amorphous HfO2–Al2O3–BaO (72.2 mol% HfO2, 11.1 mol% Al2O3, 16.7 mol% BaO) by ML-r²SCAN+rVV10 (remark: a learned potential made the glass) -> density ρ 7.62 g/cc
K10Lu3Al2RuO15 (space group I41/amd) by ML-DFT (r2SCAN) -> low-frequency dielectric constant 12.2